Approximate values: calculated results with some random noise added.

The entry for B for Si in plane 3 (site 1, with 4 Si as neighbours) at a contact of amorphous Ti0.50Si0.50 on Si, sample 5 records the approximate r²SCAN (Ansatz, on VASP's structure, k points: 4) segregation energy from the bulk as -1.10 eV.
In the case of S substituting for Ge in atomic layer 1 of the interface between amorphous Ti0.50Ge0.50 and Ge (site 1, coordinated by 1 Ti and 4 Ge, sample 1), the segregation energy from the bulk from approximate r²SCAN (VASP, relaxed) is -1.9 eV.
At the approximate HSE06 with spin–orbit coupling level, the segregation energy from the bulk for Se substituting for Si in atomic layer 1 of the interface between amorphous Ti0.50Si0.50 and Si (site 3, coordinated by 4 Ti and 2 Si, sample 14) is about -1.5 eV.
Our approximate r²SCAN (VASP, relaxed, force limit: 0.01) estimate of the segregation energy from the bulk for sample 1 of the junction between amorphous Ti0.50Si0.50 and the underlying Si with one Se atom in an interstice of the film (site 2, coordination shell of 2 Ti and 6 Si) is -1.8 eV.
Checked the approximate r²SCAN (VASP, relaxed, k points: 4) segregation energy from the bulk for substitutional P on Si site 3 (4 Ti and 2 Si neighbors) in layer 1 of the a-Ti0.50(Si,Ge)0.50/Si0.5Ge0.5 interface (sample 6) and got -1.73 eV.
The segregation energy from the bulk for the As-on-Si defect in atomic layer 4 (site 4, next to 4 Si atoms) of the Si/amorphous Ti0.50Si0.50 junction, sample 9, according to approximate r²SCAN (VASP, relaxed), is about -0.02 eV.
Approximate r²SCAN (Ansatz, unrelaxed) predicts the segregation energy from the bulk for Ga for Si in plane 3 (site 2, with 4 Si as neighbours) at a contact of amorphous Ti0.50Si0.50 on Si, sample 11 to be -0.8 eV.
Approximate HSE06 with spin–orbit coupling | interstitial C in an amorphous Ti0.50Si0.50 contact film on Si (site 2, coordinated to 1 Ti, sample 4) | segregation energy from the bulk | -1.18 eV
For As substituting for Si in atomic layer 1 of the interface between amorphous Ti0.50Si0.50 and Si (site 3, coordinated by 4 Ti and 2 Si, sample 14), approximate r²SCAN (VASP, relaxed) gives the segregation energy from the bulk as about -0.94 eV.
With exchange and correlation described by approximate HSE06 with spin–orbit coupling, the segregation energy from the bulk for the Se-on-Si defect in atomic layer 3 (site 4, next to 4 Si atoms) of the Si/amorphous Ti0.50Si0.50 junction, sample 14 is -1.70 eV.
For the segregation energy from the bulk for sample 6 of the contact of amorphous Ti0.50(Si,Ge)0.50 on Si0.5Ge0.5 with Ge replaced by P at plane 4, site 3 (1 Ge and 3 Si neighbours), the approximate HSE06 (VASP, unrelaxed) value is -0.6 eV.
Approximate r²SCAN (VASP, relaxed, force limit: 0.015, k points: 4) predicts the segregation energy from the bulk for S substituting for Si on the film side of the interface between Si and amorphous Ti0.50Si0.50 (sample 1, site 1, coordinated by 4 Ti and 1 Si) to be -2.72 eV.
